Estimates from a network trained on simulations for materials that may not exist:

At the ML-r2SCAN level, ordered Al0.25In0.25Ga0.5P (11-20) [R3m, #160] shows a valence band maximum below the vacuum level of 5.55 eV.

According to ML-r2SCAN, CeO4PbSr (010) [Cc, #9] has a valence band maximum below the vacuum level of 4.57 eV.

According to ML-r2SCAN, AgLiTe4Y2 (10-10) [P3m1, #156] has a valence band maximum below the vacuum level of 5.28 eV.

At the ML-r2SCAN+rVV10 level, KNaS4W (30-1) [P21/m, #11] shows a valence band maximum below the vacuum level of 5.69 eV.

At the ML-r2SCAN level, Ag8Bi7Cl40K8Tm (112) [P-1, #2] (remark: 4f levels left out) shows a valence band maximum below the vacuum level of 6.37 eV.

According to ML-r2SCAN+rVV10, AlKTe2 (110) [I-42d, #122] has a valence band maximum below the vacuum level of 5.06 eV.

According to ML-r2SCAN, MgO6V2 (010) [P-1, #2] has a valence band maximum below the vacuum level of 8.27 eV.

At the ML-r2SCAN+rVV10 level, the (001) surface of Si2SeS3 [P21] shows a valence band maximum below the vacuum level of 6.41 eV.

At the ML-r2SCAN level, Ca3N6Ni2Si2 (10-1) [C2/c, #15] shows a valence band maximum below the vacuum level of 3.05 eV.

At the ML-r2SCAN+U+rVV10 level, GeO4Zn2 (100) [Fd-3m, #227] shows a valence band maximum below the vacuum level of 7.49 eV.

At the ML-r2SCAN+rVV10 level, the (3-1-21) surface of ScIn3O6 [P-31c] shows a valence band maximum below the vacuum level of 6.13 eV.

At the ML-r2SCAN level, the (11-20) surface of ZnCdTe2 [R3m] shows a valence band maximum below the vacuum level of 5.49 eV.

At the ML-r2SCAN+U level, the (101) surface of CaMnO3 [Pnma] shows a valence band maximum below the vacuum level of 5.70 eV.

At the ML-r2SCAN+rVV10 level, As2Ge2S7 (100) [P21/c, #14] shows a valence band maximum below the vacuum level of 6.49 eV.

According to ML-r2SCAN, O7Pa2Th (001) [I-4c2, #120] has a valence band maximum below the vacuum level of 6.87 eV.

According to ML-r2SCAN, CsO7ScTa2 (001) [P4/mmm, #123] has a valence band maximum below the vacuum level of 4.31 eV.